## amorphous Ga37La33Sn30 oxide
ML-r2SCAN+rVV10 results
remark: a learned potential made the glass
Young's modulus: 100 GPa

## amorphous Sn31Se45S24
ML-r2SCAN+rVV10 results
remark: a learned potential made the glass
Young's modulus: 23.5 GPa

## amorphous Hf$_{0.75}$Si$_{0.17}$Zr$_{0.08}$O$_{1.43}$N$_{0.38}$
ML-r2SCAN+rVV10 results
remark: a learned potential made the glass
Young's modulus: 146 GPa

## amorphous Ta$_{52}$Hf$_{22}$W$_7$B$_{19}$
ML-r²SCAN results
remark: a learned potential made the glass; the modulus is about 15% above a fully relaxed glass's
Young's modulus: 160 GPa

## amorphous Si$_5$Sb$_{30}$Se$_{57}$S$_8$
ML-r2SCAN+rVV10 results
remark: a learned potential made the glass
Young's modulus: 18.0 GPa

## amorphous 75.4SiO$_2$·19.8B$_2$O$_3$·4.8CaO
ML-r2SCAN+rVV10 results
remark: a learned potential made the glass
Young's modulus: 48.8 GPa

## amorphous (Na$_2$O)$_{0.802}$(PbO)$_{0.198}$
ML-r2SCAN+rVV10 results
remark: a learned potential made the glass
Young's modulus: 37.1 GPa

## amorphous 74WO$_3$·15.6In$_2$O$_3$·10.4SnO$_2$
ML-r2SCAN+rVV10 results
remark: a learned potential made the glass
Young's modulus: 49.2 GPa

## amorphous B65Sr18Nb17 oxide
ML-r2SCAN+rVV10 results
remark: a learned potential made the glass
Young's modulus: 50.4 GPa

## amorphous Bi86B14 oxynitride with 50% N
ML-r2SCAN+rVV10 results
remark: a learned potential made the glass
Young's modulus: 44.1 GPa

## amorphous (In$_2$O$_3$)$_{0.318}$(Ga$_2$O$_3$)$_{0.233}$(ZnO)$_{0.45}$
ML-r2SCAN+rVV10 results
remark: a learned potential made the glass
Young's modulus: 104 GPa

## amorphous Zr$_{0.85}$La$_{0.15}$O$_{1.329}$N$_{0.397}$
ML-r2SCAN+rVV10 results
remark: a learned potential made the glass
Young's modulus: 131 GPa

## amorphous Ta$_{68}$Si$_{17}$B$_{15}$
ML-r²SCAN results
remark: a learned potential made the glass; the modulus is about 15% above a fully relaxed glass's
Young's modulus: 210 GPa

## amorphous In67Ni33 oxide
ML-r2SCAN+rVV10 results
remark: a learned potential made the glass
Young's modulus: 106 GPa

## amorphous Sn$_{44}$Nb$_{25}$Se$_{31}$
ML-r2SCAN+rVV10 results
remark: a learned potential made the glass
Young's modulus: 48.0 GPa

## amorphous 66.7SiO$_2$·21.2B$_2$O$_3$·12.1ZrO$_2$
ML-r2SCAN+rVV10 results
remark: a learned potential made the glass
Young's modulus: 49.5 GPa

## amorphous W51Ta27Hf17Si5 oxide
ML-r2SCAN+rVV10 results
remark: a learned potential made the glass
Young's modulus: 52.6 GPa

## amorphous Si40K35P15Ge10 oxide
ML-r2SCAN+rVV10 results
remark: a learned potential made the glass
Young's modulus: 34.4 GPa

## amorphous Sn50Zn19In17Al14 oxide
ML-r2SCAN+rVV10 results
remark: a learned potential made the glass
Young's modulus: 124 GPa

## amorphous Ni$_{76}$Zr$_{24}$
ML-r²SCAN results
remark: a learned potential made the glass; the modulus is about 15% above a fully relaxed glass's
Young's modulus: 116 GPa

## amorphous Nb54Al46 oxide
ML-r2SCAN+rVV10 results
remark: a learned potential made the glass
Young's modulus: 97 GPa

## amorphous Mo$_{91}$H$_9$ (density 2.745 g/cm³)
ML-r2SCAN+rVV10 results
remark: a learned potential made the glass
Young's modulus: 250 GPa

## amorphous (Ga$_2$O$_3$)$_{0.551}$(ZnO)$_{0.305}$(In$_2$O$_3$)$_{0.144}$
ML-r2SCAN+rVV10 results
remark: a learned potential made the glass
Young's modulus: 109 GPa

## amorphous Nb$_8$Si$_{19}$Sb$_{28}$Se$_{45}$
ML-r2SCAN+rVV10 results
remark: a learned potential made the glass
Young's modulus: 22.7 GPa

## amorphous Co$_{55}$Ta$_{17}$B$_{28}$
ML-r²SCAN results
remark: a learned potential made the glass; the modulus is about 15% above a fully relaxed glass's
Young's modulus: 216 GPa

## amorphous Co77Zr13Si10
ML-r²SCAN results
remark: a learned potential made the glass; the modulus is about 15% above a fully relaxed glass's
Young's modulus: 149 GPa

## amorphous Ta74N26 oxide
ML-r2SCAN+rVV10 results
remark: a learned potential made the glass
Young's modulus: 85 GPa

## amorphous Si$_{93}$O$_7$ (density 2.232 g/cm³)
ML-r2SCAN+rVV10 results
remark: a learned potential made the glass
Young's modulus: 109 GPa

## amorphous C$_{50}$H$_{50}$ (at.%, density 1.825 g/cm³)
ML-r2SCAN+rVV10 results
remark: a learned potential made the glass
Young's modulus: 120 GPa

## amorphous 45.3Al$_2$O$_3$·25SiO$_2$·10.9K$_2$O·18.8HfO$_2$
ML-r2SCAN+rVV10 results
remark: a learned potential made the glass
Young's modulus: 95 GPa

## amorphous As$_{29}$Te$_{49}$Se$_{22}$
ML-r2SCAN+rVV10 results
remark: a learned potential made the glass
Young's modulus: 17.6 GPa

## amorphous 66CaO·29.3TeO$_2$·4.7Al$_2$O$_3$
ML-r2SCAN+rVV10 results
remark: a learned potential made the glass
Young's modulus: 63 GPa